Approximate values: calculated results with some random noise added.

Turning to a gallium dopant on a magnesium site paired with a gallium dopant on a magnesium site in MgO, the approximate DFT (r2SCAN) Eb ((Ga(Mg)–Ga(Mg))²⁻ from Ga(Mg)¹⁻ + Ga(Mg)¹⁻, > 0 is attractive) amounts to about 0.09 eV.
Applied to an aluminum dopant on a titanium site paired with an yttrium dopant on a titanium site in anatase TiO₂ (remark: the host may rearrange around Y_Ti(+1)), approximate hybrid DFT (HSE06) gives the Eb ((Al(Ti)–Y(Ti))⁰ from Al(Ti)¹⁻ + Y(Ti)¹⁺, > 0 is attractive) as 0.52 eV.
System: a scandium dopant on a hafnium site paired with hydrogen at an interstitial site in o-HfO₂ (Pca2₁, no. 29); functional: approximate hybrid DFT (HSE06); Eb ((Sc(Hf)–Hᵢ)¹⁺ from Sc(Hf)⁰ + Hᵢ¹⁺, > 0 is attractive): 0.2 eV.
The table lists the approximate PBE0 Eb ((Si(In)–W(In))⁴⁺ from Si(In)¹⁺ + W(In)³⁺, > 0 is attractive) for a silicon dopant on an indium site paired with a tungsten dopant on an indium site in c-In₂O₃ as -0.2 eV.
The approximate hybrid DFT (HSE06) value of the Eb (Fermi energy at the valence band edge, > 0 is attractive) for an aluminum dopant on a gallium site paired with a fluorine dopant on an oxygen site in InGaZnO₄ (P2/m, no. 10, ordered mixed crystal) is about 0.26 eV.
Entry for a calcium dopant on a hafnium site paired with a tantalum dopant on a hafnium site in monoclinic HfO₂: approximate hybrid DFT (HSE06) Eb ((Ca(Hf)–Ta(Hf))²⁻ from Ca(Hf)²⁻ + Ta(Hf)⁰, > 0 is attractive) = about -0.2 eV.
[approximate DFT (r2SCAN)] The Eb ((Ga(Zn)–Sn(In))²⁺ from Ga(Zn)¹⁺ + Sn(In)¹⁺, > 0 is attractive) for a gallium antisite on the zinc site paired with a tin dopant on an indium site in InGaZnO₄ (P2/m, no. 10, ordered mixed crystal) is about -0.24 eV.
Within the approximate DFT (r2SCAN) approximation, the Eb ((N(O)–Sc(Hf))²⁻ from N(O)¹⁻ + Sc(Hf)¹⁻, > 0 is attractive) for a nitrogen dopant on an oxygen site paired with a scandium dopant on a hafnium site in monoclinic HfO₂ takes the value -0.4 eV.
For a system consisting of an aluminum dopant on a gallium site paired with a fluorine dopant on a nitrogen site in GaN, the approximate hybrid DFT (HSE06) Eb (Fermi energy at the conduction band edge, > 0 is attractive) is 0.35 eV.
With approximate hybrid DFT (HSE06), the Eb ((Ag(Si)–Hᵢ)⁰ from Ag(Si)¹⁻ + Hᵢ¹⁺, > 0 is attractive) for substitutional silver paired with hydrogen at an interstitial site in Si is 1.76 eV.
Density functional theory with approximate DFT (r2SCAN) puts the Eb ((C(O)–Sn(Ga))¹⁻ from C(O)²⁻ + Sn(Ga)¹⁺, > 0 is attractive) for C on O's site next to Sn on Ga's site in beta-Ga2O3 (C2/m) at 1.69 eV.
Q: What is the approximate DFT (r2SCAN) Eb ((Mg(B)–O(N))¹⁻ from Mg(B)¹⁻ + O(N)⁰, > 0 is attractive) for a magnesium dopant on a boron site paired with an oxygen dopant on a nitrogen site in h-BN? A: 2.7 eV.
Property: Eb ((F(O)–Ge(Y))⁴⁻ from F(O)¹⁻ + Ge(Y)³⁻, > 0 is attractive); system: a fluorine dopant on an oxygen site paired with a germanium dopant on an yttrium site in cubic Y₂O₃ (remark: some electrons of F_O–Ge_Y(-4) may be the host's own; the host may rearrange around F_O–Ge_Y(-4); some electrons of Ge_Y(-3) may be the host's own); approximate hybrid DFT (HSE06) value: about 1.03 eV.
Applied to a hafnium dopant on an aluminum site paired with an oxygen self-interstitial in alpha-Al₂O₃ (R-3c, no. 167) (remark: the host may rearrange around Hf_Al–O_i(-2)), approximate PBE0 gives the Eb ((Hf(Al)–Oᵢ)²⁻ from Hf(Al)⁰ + Oᵢ²⁻, > 0 is attractive) as 1.38 eV.
Approximate hybrid DFT (HSE06) puts the Eb (Fermi energy at mid-gap, > 0 is attractive) for a calcium dopant on a hafnium site paired with a niobium dopant on a hafnium site in monoclinic HfO₂ (P2₁/c, no. 14) at about 0.48 eV.
If you need the Eb (Fermi energy at the conduction band edge, > 0 is attractive) for a beryllium dopant on a gallium site paired with a fluorine dopant on an oxygen site in beta-Ga₂O₃ (C2/m, no. 12), approximate hybrid DFT (HSE06) gives about 1.33 eV.
In the case of an aluminum dopant on a zirconium site paired with a nitrogen dopant on an oxygen site in HfZrO₄ (Pc, no. 7, ordered mixed crystal) (remark: the host may rearrange around Al_Zr–N_O(+4); the host may rearrange around N_O(+5); N_O(+5) may not be converged), the Eb ((Al(Zr)–N(O))⁴⁺ from Al(Zr)¹⁻ + N(O)⁵⁺, > 0 is attractive) from approximate hybrid DFT (HSE06) is about 2.95 eV.
The approximate PBE0 Eb ((F(O)–N(O))⁶⁺ from F(O)¹⁺ + N(O)⁵⁺, > 0 is attractive) for F on O's site next to N on O's site in HfO2 (Pca21) (remark: the host may rearrange around F_O–N_O(+6); F_O–N_O(+6) may not be converged; the host may rearrange around N_O(+5); N_O(+5) may not be converged) is about -0.81 eV.
